Neural-network predictions for materials that may not exist

With ML-r2SCAN+rVV10, we obtain for PdCoO2 (01−12) (delafossite type) covered by Rh (001) (remark: this method failed a lab check) a work of separation of 2.75 J/m².
Calculations on the In0.875Al0.125As0.5P0.5–In0.5Al0.3125Ga0.1875As heterointerface, pseudomorphic on Hg0.1875Zn0.8125S(001) with ML-HSE06 with spin–orbit coupling (remark: this method failed a lab check) yield an electron barrier from the first layer into the second of 0.14 eV.
Calculations on HfZn4Ga4Cu2Ag6 [R-3m] with ML-r2SCAN meta-GGA yield a plasma frequency of 5.32 eV.
With ML-r2SCAN meta-GGA, we obtain for amorphous zirconium silicon oxynitride (Zr0.61Si0.39O0.286N1.143) (remark: a learned potential made the glass) a static dielectric constant of 21.5.
With ML-r2SCAN+U+rVV10, we obtain for CoGeF7 [P2/m] a formation energy of -2.37 eV/atom.
With ML-r2SCAN meta-GGA, we obtain for Sr9Lu6Ga2O21 [P-1] a static dielectric constant of 17.4.
Calculations on K2TlGaI4 [P2/m] with ML-HSE06 hybrid DFT yield a predicted band gap of 3.48 eV.
With ML-r2SCAN meta-GGA, we obtain for Y3Zn4NiSn2Pt [C2/m] a bulk modulus of 91 GPa.
With ML-HSE06 with spin–orbit coupling, we obtain for the ZnCdSe (31.25% Zn)–Zn0.125Cd0.25Mg0.625Se heterointerface, pseudomorphic on InP(001) (remark: this method failed a lab check) a hole barrier from the first layer into the second of 0.51 eV.
With ML-r2SCAN meta-GGA, we obtain for an isolated In solute atom in Al (aluminum) [I4_1/amd] a heat of solution from its element of 0.74 eV.
With ML-r2SCAN+U, we obtain for K2InMoF6 [Fm-3m] a hole mass of 2.09 m_e.
Calculations on a Mg (0001) contact to single-layer MoSSe (S side down) with ML-r2SCAN+rVV10 yield a unrelaxed work of separation of 0.70 J/m².
With ML-r2SCAN+rVV10, we obtain for amorphous Al35La34B19Si12 oxide (remark: a learned potential made the glass) a formation energy of -3.31 eV/atom.
With ML-r2SCAN meta-GGA, we obtain for TlEr2Al3S5 [Cmcm] (remark: without LO-TO splitting) a highest zone-center phonon of 466 cm-1.
With ML-HSE06 with spin–orbit coupling, we obtain for the InGaAs (56.25% In)–AlAs0.3125P0.1875Sb0.5 heterointerface, pseudomorphic on In0.25Al0.75As(001) (remark: this method failed a lab check) an electron barrier from the first layer into the second of 0.69 eV.
Calculations on a (10-14)-oriented surface of Dy5Cu3Si6Pd4 [R3] with ML-DFT (PBEsol) yield a work function of 3.82 eV.
With ML-r2SCAN meta-GGA, we obtain for LaPd7 [P6_3/mmc] a shear modulus of 39.3 GPa.
Calculations on Ba2SrSi6O12N2 [P-3] with ML-r2SCAN meta-GGA yield a hole mass of 3.6 m_e.
Calculations on NiGe (111) (MnP type) covered by Mo (110) with ML-r2SCAN+rVV10 (remark: this method failed a lab check) yield a work of separation of 3.84 J/m².
Calculations on BaZn3O4 [P2/c] with ML-HSE06 hybrid DFT yield a predicted band gap of 3.19 eV.
With ML-r2SCAN with HSE06 band edges, we obtain for Nd on Ba's site in Ba6SrSi(BO3)6 [R-3] (in the growth that favours it most) (remark: further charges may be stable) a formation energy with Fermi level in mid gap of -0.47 eV.
Calculations on a-Se0.93P0.07 with ML-r2SCAN meta-GGA (remark: a learned potential made the glass) yield a static dielectric constant of 8.6.
With ML-r2SCAN with HSE06's shift, we obtain for a-Si0.47Ta0.32Ti0.21O2.16 (remark: a learned potential made the glass; this method failed a lab check) a predicted Tauc gap of 4.64 eV.
Calculations on a SiO2 (101) [P4_12_12]/BaMoO4 (001) junction with ML-r2SCAN+rVV10 with HSE06 band edges yield a valence offset (film less substrate) of -0.26 eV.